{"compound": "bismuth aluminum telluride BiAl3Te6", "space_group": "P622", "system": "bismuth vacancy (V_{Bi})", "method": "ML-DD-RSH-CAM", "remark": "further charges may be stable", "acceptor ionization energy (1-/0) [eV]": 0.5}
{"compound": "KMnSbI6", "space_group": "P312", "method": "ML-r²SCAN+U+rVV10", "B_0 [GPa]": 14}
{"compound": "Pt3Ti/a-SiO2 gate stack", "method": "ML-r²SCAN", "remark": "a learned potential made the glass; this method failed a lab check", "gate electrode EWF [eV]": 4.7}
{"compound": "calcium palladium germanide Ca3PdGe3", "space_group": "C2/m", "system": "(001) facet", "method": "ML-r²SCAN", "γ_surf [J/m2]": 0.8}
{"compound": "Au(100) [Fm-3m]/YCuO2(11-22) [P6_3/mmc]", "method": "ML-r²SCAN+rVV10 with HSE06 band edges", "remark": "this method failed a lab check", "electron Schottky barrier [eV]": 2.8}
{"compound": "intermetallic Ni2Pd4LaAu", "space_group": "P4/mmm", "method": "ML-r²SCAN", "shear elastic modulus [GPa]": 42}
{"compound": "Rb2Sc(HPO3)2Cl", "space_group": "P-3m1", "method": "ML-PBE0", "electronic contribution to the dielectric constant": 2.4}
{"compound": "Ni2Cd5O5", "space_group": "P3m1", "system": "(01-15) surface", "method": "ML-r²SCAN", "γ_surf [J/m2]": 0.7}